{"formula": "HoAlSn", "sg": "P-62m", "xc": "ML-r2SCAN", "interband ε2 (3 eV)": 19.6}
{"formula": "Cd₃HfPt₄", "sg": "Pmma", "xc": "ML-r2SCAN", "interband ε2 (3 eV)": 12.7}
{"formula": "La8Y3Ni2Sn9Ru2", "sg": "Pmm2", "xc": "ML-r2SCAN", "interband ε2 (3 eV)": 13.5}
{"formula": "TcNbFe2", "sg": "Fm-3m", "xc": "ML-r2SCAN", "interband ε2 (3 eV)": 25.0}
{"formula": "Pa₅Co₂Rh", "sg": "I4/mcm", "xc": "ML-r2SCAN", "interband ε2 (3 eV)": 19.4}
{"formula": "SrMg₃S₂", "sg": "P6/mmm", "xc": "ML-r2SCAN", "interband ε2 (3 eV)": 2.89}
{"formula": "Co₅Zn₂InB₂", "sg": "P4/mbm", "xc": "ML-r2SCAN", "interband ε2 (3 eV)": 10.2}
{"formula": "YRu2Ge2", "sg": "I4/mmm", "xc": "ML-r2SCAN", "interband ε2 (3 eV)": 9.9}
{"formula": "Sr₅Zn₃", "sg": "I4/mcm", "xc": "ML-r2SCAN", "interband ε2 (3 eV)": 2.85}
{"formula": "WNb3Mo", "sg": "P-1", "xc": "ML-r2SCAN", "interband ε2 (3 eV)": 20.3}
{"formula": "Hf₃CoIn", "sg": "P2₁/m", "xc": "ML-r2SCAN", "interband ε2 (3 eV)": 16.1}
{"formula": "LaEuPtSi", "sg": "R3m", "xc": "ML-r2SCAN+rVV10", "interband ε2 (3 eV)": 7.8}